Please note that all values here are machine-learned estimates of the indicated method's results, not actual calculations or measurements. Some random noise has been added.

ML-predicted r2SCAN meta-GGA segregation energy per dopant atom for a single Pd interstitial at the junction of Mo₃Ga (relaxed from COD 4003990) and Si(111) (remark: an idealized interface): -1.8 eV.
In ML-predicted r²SCAN+rVV10, the relaxed adhesion energy (work per area to split the interface, minimized over which surface keeps the impurity) associated with an overlayer of Ni(001) on baddeleyite-structured HfO₂(001) with Zr at 7.6 atoms per nm² at the buried interface (remark: this method failed a lab check: a work of adhesion's change between two substrates) is 3.2 J m⁻².
Estimated binding energy (positive if they attract) (between neutral defects) for a chlorine–zirconium defect pair (Cl<sub>i</sub>–Zr<sub>i</sub>) in ceria (cerium(IV) oxide) (ML-predicted HSE06 hybrid DFT): about 3.2 eV.
Note that the ML-predicted HSE06 hybrid DFT neutral complex binding energy for an added Ti atom on top of the layer in the first coordination shell of an adsorbed Al atom in ML MoS₂ is 1.3 eV.
As for one Hf atom in an interstitial position at the junction of W and Si(110) (remark: an idealized interface), the segregation energy (energy change on moving the dopant from inside the semiconductor to its most stable interface site) with ML-predicted r2SCAN meta-GGA comes out at about -2.7 eV.
With exchange and correlation described by ML-predicted HSE06 hybrid DFT, the total neutral-cluster binding energy for a vacant site bordered by one Mg and two Se in substitutional positions in diamond cubic Si (Fd-3m) is about 7.8 eV.
With exchange and correlation described by ML-predicted r2SCAN meta-GGA, the segregation energy per atom (most stable interface position minus a position inside the semiconductor) for substitutional Bi where ScPt (relaxed from COD 1523662) meets Si(111) (remark: an idealized interface) is -1.01 eV.
System: a vacant nitrogen site paired with interstitial gold (Va(N)–Au(i)) in wurtzite aluminium nitride; functional: ML-predicted HSE06 hybrid DFT; binding energy for neutral defects (energy cost of separating the pair): 6.95 eV.
Modelling a pair made of a substitutional H impurity at the O site and a substitutional Hf impurity at the La site in hexagonal La2O3 with ML-predicted HSE06 hybrid DFT, one finds that the pair binding energy for neutral pair from neutral constituents (> 0 is attractive) is 2.5 eV.
For reference, the ML-predicted HSE06 hybrid DFT binding energy (positive if they attract) (between neutral defects) for the Sᵢ-F_Si associate in zinc-blende GeSi (#216, atomically ordered alloy) is 3.1 eV.
Here the binding energy (positive if they attract) (between neutral defects) for a Co_Mo-Hf_Mo pair in 2H-molybdenum(IV) sulfide (P63/mmc, No. 194) is given by ML-predicted HSE06 hybrid DFT as 0.6 eV.
With the ML-predicted r2SCAN meta-GGA functional, the relaxed separation work (lower of the values for leaving the impurity on the film or on the substrate) for Pd(001) on baddeleyite-structured HfO₂(1̄11) with Si at a dose of 1.1e15 cm^-2 trapped beneath the film (remark: not checked against measurements) works out to about 1.13 J m⁻².
Using ML-predicted r2SCAN meta-GGA, we find that the relaxed separation work (lower of the values for leaving the impurity on the film or on the substrate) for NiAl(110) in contact with MoSi₂(001) across an interface containing 6.5e14 O atoms per square centimetre (remark: not checked against measurements) is 1.6 J m⁻².
The segregation energy per atom (most stable interface position minus a position inside the semiconductor) for an extra Mn atom between lattice sites placed at the Al₀.₆Nd₀.₄O₁.₅-on-Si(001) interface (remark: an idealized interface; a learned potential made the glass), according to ML-predicted r2SCAN meta-GGA, is about 0.3 eV.
Checked the ML-predicted HSE06 hybrid DFT binding energy Eb (positive if bound) for neutral pair from neutral constituents for C on Ge's site next to interstitial Zr in diamond-cubic Ge (Fd-3m) and got 0.8 eV.
The short answer is that the ML-predicted r2SCAN meta-GGA relaxed film-substrate work of separation for the Ru(0001)/O-ended PdCoO₂(0001) interface with 0.86 ML of F (remark: not checked against measurements) is 0.1 J m⁻².
For the Zr_i defect at the interface of Si(001) with an overlayer of Yb (fcc) (remark: an idealized interface), the ML-predicted r2SCAN meta-GGA best-site segregation energy (interface minus semiconductor interior) is -0.1 eV.
